{"formula": "P3121 Te(10-10) on R3m CsGeI3(11-20)", "xc": "ML-r²SCAN+rVV10", "remark": "this method failed a lab check", "work of interfacial separation [J/m²]": 0.17}
{"formula": "MoTe₂(001) (P2₁/m)/Pd₃Sn(111) (Pm3̄m), coincidence cell 2", "xc": "ML-r²SCAN+rVV10", "remark": "this method failed a lab check", "work of interfacial separation [J/m²]": 1.18}
{"formula": "V₂O₅(001) (P2₁/m)/NiTiO₃(0001) (R3̄)", "xc": "ML-r²SCAN+rVV10", "remark": "this method failed a lab check", "work of interfacial separation [J/m²]": 0.63}
{"formula": "Fm-3m Li2Se(111) on I4/mcm Zr2Ni(110), fit 4", "xc": "ML-r²SCAN+rVV10", "remark": "this method failed a lab check", "work of interfacial separation [J/m²]": 1.28}
{"formula": "P63mc BeO(11-20) on C2/c Nb2O5(001)", "xc": "ML-r²SCAN+rVV10", "remark": "this method failed a lab check", "work of interfacial separation [J/m²]": 1.07}
{"formula": "Pm-3m ScRh3(110) on R-3m CaCN2(01-12)", "xc": "ML-r²SCAN+rVV10", "remark": "this method failed a lab check", "work of interfacial separation [J/m²]": 1.35}
{"formula": "PaAs₂(001) (P4/nmm)/SrO(100) (Fm3̄m), coincidence cell 2", "xc": "ML-r²SCAN+rVV10", "remark": "this method failed a lab check", "work of interfacial separation [J/m²]": 0.53}
{"formula": "TiAl₃(001) (I4/mmm)/Mg₂Ge(110) (Fm3̄m)", "xc": "ML-r²SCAN+rVV10", "remark": "this method failed a lab check", "work of interfacial separation [J/m²]": 1.94}
{"formula": "GeTe(100) (Fm3̄m)/CsN₃(100) (I4/mcm)", "xc": "ML-r²SCAN+rVV10", "remark": "this method failed a lab check", "work of interfacial separation [J/m²]": 0.32}
{"formula": "P63mc InN(11-20) on Pm-3m BaSnO3(110)", "xc": "ML-r²SCAN+rVV10", "remark": "this method failed a lab check", "work of interfacial separation [J/m²]": 1.57}
{"formula": "P-3m1 MgCl2(0001) on Fm-3m CsH(110), fit 2", "xc": "ML-r²SCAN+rVV10", "remark": "this method failed a lab check", "work of interfacial separation [J/m²]": 0.12}
{"formula": "Ba₃SnO(110) (Pm3̄m)/BaO(100) (Fm3̄m)", "xc": "ML-r²SCAN+rVV10", "remark": "this method failed a lab check", "work of interfacial separation [J/m²]": 0.49}
{"formula": "Cmmm Ta5B6(010) on Fm-3m NbN(100)", "xc": "ML-r²SCAN+rVV10", "remark": "this method failed a lab check", "work of interfacial separation [J/m²]": 4.06}
{"formula": "LaRh(010) (Cmcm)/Nb₃Si₂(100) (P4/mbm)", "xc": "ML-r²SCAN+rVV10", "remark": "this method failed a lab check", "work of interfacial separation [J/m²]": 2.62}
{"formula": "Fd-3m MgCu2(100) on Cmc21 Lu3AlO6(110)", "xc": "ML-r²SCAN+rVV10", "remark": "this method failed a lab check", "work of interfacial separation [J/m²]": 1.45}
{"formula": "PbTe(111) (Fm3̄m)/PbBr₂(001) (Pnma)", "xc": "ML-r²SCAN+rVV10", "remark": "this method failed a lab check", "work of interfacial separation [J/m²]": 0.36}
{"formula": "Ba₂CaWO₆(112) (I4/m)/Pt(111) (Fm3̄m)", "xc": "ML-r²SCAN+rVV10", "remark": "this method failed a lab check", "work of interfacial separation [J/m²]": 1.74}
{"formula": "I4/mmm Sr4P2O(001) on Pmn21 Ag3AsS4(010)", "xc": "ML-r²SCAN+rVV10", "remark": "this method failed a lab check", "work of interfacial separation [J/m²]": 1.00}
{"formula": "Cu₂ZnSiS₄(010) (Pmn2₁)/Ag₂SO₄(011) (Fddd)", "xc": "ML-r²SCAN+rVV10", "remark": "this method failed a lab check", "work of interfacial separation [J/m²]": 0.67}
{"formula": "TiN(100) (Fm3̄m)/AlO₂H(100) (Pnma)", "xc": "ML-r²SCAN+rVV10", "remark": "this method failed a lab check", "work of interfacial separation [J/m²]": 0.59}
{"formula": "I41/amd YSi2(103) on F-43m BAs(110)", "xc": "ML-r²SCAN+rVV10", "remark": "this method failed a lab check", "work of interfacial separation [J/m²]": 1.34}
{"formula": "Fm-3m Ca(110) on P42/mnm GeO2(100), fit 3", "xc": "ML-r²SCAN+rVV10", "remark": "this method failed a lab check", "work of interfacial separation [J/m²]": 3.56}
{"formula": "Al₂O₃(011̄2) (R3̄c)/ScAl₃N₄(010) (Cm) [wurtzite (11-20)]", "xc": "ML-r²SCAN+rVV10", "remark": "this method failed a lab check", "work of interfacial separation [J/m²]": 2.99}
{"formula": "LaNi₂(100) (Fd3̄m)/BaO₂(001) (I4/mmm)", "xc": "ML-r²SCAN+rVV10", "remark": "this method failed a lab check", "work of interfacial separation [J/m²]": 5.04}
{"formula": "LuIr₂(111) (Fd3̄m)/BeSe(110) (F4̄3m)", "xc": "ML-r²SCAN+rVV10", "remark": "this method failed a lab check", "work of interfacial separation [J/m²]": 1.78}
{"formula": "RuB₂(001) (Pmmn)/InTe(111) (Fm3̄m)", "xc": "ML-r²SCAN+rVV10", "remark": "this method failed a lab check", "work of interfacial separation [J/m²]": 1.97}
{"formula": "WC(101̄0) (P6̄m2)/Cs₂ZrCl₆(111) (Fm3̄m)", "xc": "ML-r²SCAN+rVV10", "remark": "this method failed a lab check", "work of interfacial separation [J/m²]": 0.24}
{"formula": "BaCO₃(001) (Pnma)/TiSi(001) (Pnma), coincidence cell 2", "xc": "ML-r²SCAN+rVV10", "remark": "this method failed a lab check", "work of interfacial separation [J/m²]": 0.88}
{"formula": "La₃TaO₇(001) (Cmcm)/CuGaSe₂(110) (I4̄2d)", "xc": "ML-r²SCAN+rVV10", "remark": "this method failed a lab check", "work of interfacial separation [J/m²]": 1.10}
{"formula": "ZnSiO₃(110) (C2/c)/YNbO₄(010) (C2/c)", "xc": "ML-r²SCAN+rVV10", "remark": "this method failed a lab check", "work of interfacial separation [J/m²]": 0.94}
{"formula": "CsCl(100) (Pm3̄m)/PrBr₃(112̄0) (P6₃/m)", "xc": "ML-r²SCAN+rVV10", "remark": "this method failed a lab check", "work of interfacial separation [J/m²]": 0.16}
{"formula": "I41/amd NbBO4(110) on Cmce Ba2PdF6(100)", "xc": "ML-r²SCAN+rVV10", "remark": "this method failed a lab check", "work of interfacial separation [J/m²]": 1.16}